Surrogate-model predictions

## Cr2AlC(10-10) [P63/mmc] covered by Ta2C(01-11) [P-3m1]
surrogate r2SCAN+rVV10 results
work of separation: 2.75 J/m²

## TaNi3(100) [Pmmn] covered by Ta(110) [Im-3m]
surrogate r2SCAN+rVV10 results
work of separation: 5.06 J/m²

## R-3m MgCN2(01-12) on P21/c HfO2(10-1)
surrogate r2SCAN+rVV10 results
work of separation: 1.53 J/m²

## Au(001)/CoSi2(111)
surrogate r2SCAN+rVV10 results
remark: this method has passed no lab check, and failed one on pairs that react
work of separation: 2.69 J/m²